formula	space group	functional	remark	estimated bandgap energy [eV]
tetragonal Ca12Sb2Te3As4	I-42d, No. 122	ML-HSE06	-	1.94
monoclinic CaCo(PO4)2	C2/m, No. 12	ML-HSE06	-	1.69
orthorhombic Ti8Se3SO28	Cccm, No. 66	ML-DD-RSH-CAM	-	4.80
tetragonal Pr-Pd-Al compound PrPd5Al2	I4/mmm, No. 139	ML-HSE06 with spin-orbit coupling	4f levels left out	0.00